Compound, Theory, Remark, Mass density [g/cc]
melt-quenched amorphous Si₀.₉₇Y₀.₀₃O₀.₄₄N₁.₀₃, ML-r²SCAN+rVV10, a learned potential made the glass, 2.98